Read every value below as a machine-learned estimate of what the stated method would give, not as a calculation or measurement. Some random noise has been added.

The entry for the (C_i–As_Y) defect complex in cubic Y2O3 records the ML-HSE06 E_bind (energy released on pairing) for neutral defects as about 4.34 eV.
Our ML-HSE06 estimate of the pair binding energy for neutral defects (energy cost of separating the pair) for the V_{O}-Sn_{Si} associate in quartz (SiO2) (No. 154) is 1.7 eV.
With exchange and correlation described by ML-HSE06, the complex binding energy (isolated defects minus complex) for neutral defects for the Zn–Mn complex (Zn_i–Mn_i) in zinc-blende gallium phosphide is about 1.2 eV.
The ML-HSE06 pair binding energy for neutral pair from neutral constituents (isolated defects minus complex) for Bi on Cd's site next to interstitial Ta in zinc-blende CdTe (F-43m) is 1.91 eV.
System: interstitial vanadium adjacent to interstitial zinc in ceria (CeO2); functional: ML-HSE06; pair binding energy (positive if bound) for neutral defects: about 0.9 eV.
The ML-HSE06 prediction for the Eb (neutral defects, positive = bound) of Te on the O site neighboring vanadium in an interstitial position in bixbyite In2O3 (Ia-3) is -0.39 eV.
Estimated binding energy (positive if they attract) (between neutral defects) for a vanadium dopant on a Si site adjacent to Ag at an interstitial site in zircon-type ZrSiO₄ (ML-HSE06): 0.4 eV.
For an extra Mo atom on the monolayer as a nearest neighbour of Ru on the Mo sublattice in MoSe₂ monolayer, the neutral binding energy (referenced to the two isolated neutral defects, positive if pairing is favoured) expected from ML-HSE06 is about 2.26 eV.
We report the ML-HSE06 binding energy (positive if they attract) (between neutral defects) for interstitial Mn next to interstitial Ru in rutile GeO2 (P42/mnm) as about 0.30 eV.
What does ML-HSE06 give for the binding energy (positive if they attract) (between neutral defects) of a La substitutional on Zn adjacent to a Zn-site vacancy in zincblende zinc selenide (F-43m)? 3.1 eV.
Note on the C_O–B_i complex in monoclinic HfO2: association energy (> 0 is attractive) for neutral defects with ML-HSE06 is 6.0 eV.
For N on O's site next to interstitial Sc in rutile GeO2 (P42/mnm), ML-HSE06 gives the association energy (isolated defects minus complex) for neutral pair from neutral constituents as 3.5 eV.
Based on ML-HSE06, the complex binding energy (neutral pair from neutral constituents, isolated defects minus complex) for an oxygen vacancy neighboring sodium replacing beryllium (V_O–Na_Be) in bromellite (BeO) is estimated at 6.8 eV.
Within the ML-HSE06 approximation, the binding energy of the complex (energy released on pairing) for neutral defects for the (La_Ti–Mn_Ti) defect complex in anatase O2Ti (I41/amd, no. 141) takes the value 0.97 eV.
The ML-HSE06 association energy for neutral defects (energy cost of separating the pair) for Pt at an interstitial site adjacent to As incorporated on the Se sublattice in 2H-WSe2 is about 1.55 eV.
